| crystal | space group | case | method | remark | result |
|---|---|---|---|---|---|
| C2/m Ca3V2O8(100) on I-42d ZnSnSb2(100) | - | - | ML-r2SCAN+rVV10 with HSE06 band edges | - | valence-band offset (Ca$_{3}$V$_{2}$O$_{8}$ minus ZnSnSb$_{2}$) -4.09 eV |
| amorphous Si52Y33Ti15 oxide | - | - | an ML model of a learned potential | - | mass density ρ$_{m}$ 3.47 g/cm³ |
| amorphous Nb42Te33Pt25 oxide | - | - | ML-r2SCAN+rVV10 | a learned potential made the glass | formation energy -1.98 eV/atom |
| Hg$_{2}$CdSeS$_{2}$ | Cm | carriers: holes | ML-HSE06 with spin-orbit coupling where it matters, averaged at 300 K, over all directions | - | direction-averaged hole mass from HSE06 0.65 m₀ |
| BaCoHgS$_{3}$O$_{9}$ | P2$_{1}$2$_{1}$2$_{1}$ | - | ML-r2SCAN+U | - | CBM effective mass 18.8 m₀ |
| Mn$_{3}$Ni | I4/mmm | - | ML-r²SCAN | - | estimated bandgap energy 0.00 eV |
| Sr$_{2}$Ag$_{3}$ZnSn$_{4}$ | P$\bar{4}$m2 | neutral Ag vacancy, Ag-rich | ML-r²SCAN | - | E$_{form}$ 0.55 eV |
| N in Cu at 900 K | - | - | ML-r²SCAN | - | ΔG$_{seg}$ (bulk → GB) -0.56 eV |
| Lu(HCO$_{2}$)$_{3}$ | R3m | - | ML-HSE06 | - | optical permittivity ε$_{opt}$ 2.80 |
| Ca$_{4}$Ti$_{5}$Si$_{2}$N$_{12}$ | Cmcm | - | ML-r2SCANh | without LO-TO splitting | ω$_{max}$(Γ) 1009 1/cm |
| tetragonal CuGaSe$_{2}$ (110) covered by rhombohedral BaTiF$_{6}$ (10$\bar{1}$0) | - | - | ML-r2SCAN+rVV10 with HSE06 band edges | - | valence-band offset (BaTiF$_{6}$ minus CuGaSe$_{2}$) -5.59 eV |
| La$_{2}$RuIr | Fm$\bar{3}$m | - | ML-r²SCAN | - | r2SCAN plasma frequency 5.56 eV |
| SnN$_{2}$F$_{2}$ | Cm | - | ML-r2SCAN+rVV10 | - | compression modulus 11.9 GPa |
| ordered BaSe$_{0.5}$S$_{0.5}$ | R$\bar{3}$m | F dopant on a S site | ML-HSE06 | further charges may be stable | (+/0) donor level above the valence band 2.92 eV |
| Ra$_{4}$Mn$_{3}$O$_{7}$(AlO$_{3}$) | Amm2 | - | ML-HSE06 | - | estimated bandgap energy 2.73 eV |
| oxygen in copper at 500 K | - | - | ML-r²SCAN | - | ΔG$_{seg}$ (bulk → GB) -0.87 eV |
| Cu3Au(111) on TiN(001) (rock salt structure) | - | - | ML-r2SCAN+rVV10 | this method failed a lab check | work of separation W$_{sep}$ 1.81 J/m2 |
| P-3m1 Nd2O2Se(01-11) on Pnma LaFeO3(110) | - | - | ML-r2SCAN+rVV10 with HSE06 band edges | 4f levels left out | valence-band offset (Nd$_{2}$O$_{2}$Se minus LaFeO$_{3}$) 1.34 eV |
| BaNb2O3(PO4)2 | R-3m | (0001) surface, from the bulk band edges | ML-HSE06 | - | ionization potential 6.05 eV |
| Te$_{0.62}$Ge$_{0.25}$Se$_{0.13}$ glass | - | - | ML-r2SCAN+rVV10 | a learned potential made the glass | formation energy 0.03 eV/atom |
| Ga$_{10}$CoCu (10$\bar{1}$4) surface | R$\bar{3}$c | - | ML-r²SCAN | - | work function Φ 4.27 eV |
| SnPO$_{3}$F (100) surface | P2$_{1}$/c | from the bulk band edges | ML-HSE06 | - | ionization potential 6.96 eV |
| cubic PbSe (111)/hexagonal InAs (0001) junction | - | - | ML-r2SCAN+rVV10 | this method failed a lab check | work of separation W$_{sep}$ 0.64 J/m2 |
| CsTlSb$_{2}$Rh | Fddd | Tl and Cs on each other's sites, charge: 0 | ML-r2SCAN+rVV10 | - | E$_{f}$ (close antisite pair) 1.10 eV |
| Ba$_{5}$PdP (102) surface | I4$_{1}$/amd | - | ML-r2SCAN+rVV10 | - | work function Φ 2.32 eV |
| Cd$_{2}$InCoSb$_{5}$ (0001) surface | R$\bar{3}$m | - | ML-r²SCAN | - | work function Φ 4.42 eV |
| Rb$_{2}$NaPSe$_{4}$ (110) surface | I$\bar{4}$2m | - | an ML model of the study of adsorption in HSE06+D4 (starting from r2SCAN+rVV10's structures) | - | ΔE$_{ads}$ of H (HSE06-D4) 0.90 eV |
| IrAg2Zn3 | Cmmm | Ir migration by the interstitial mechanism, path: the easiest | ML-r2SCAN on a learned potential's paths | - | E$_{m}$ 0.88 eV |
| amorphous Si25As14Te61 | - | - | ML-r2SCAN+D3 | a learned potential made the glass | formation energy 0.04 eV/atom |
| Ni$_{2}$TiO$_{4}$ | Fd$\bar{3}$m | - | ML-r2SCAN+U | - | hole mass 2.25 m₀ |
| Ca$_{3}$TaO$_{6}$ (001) surface | C2/m | - | ML-r²SCAN | - | work function Φ 4.95 eV |
| TaMnPd$_{2}$ (213) surface | I4/mmm | - | ML-r²SCAN | - | work function Φ 4.26 eV |